Machine-learning estimates, not calculations

formula, theory, work of separation W_sep [J/m²]
Bi₄Se₃ (0001) (R-3m)/ThRh₃ (111) (Pm-3m), ML-predicted r²SCAN+rVV10, 2.1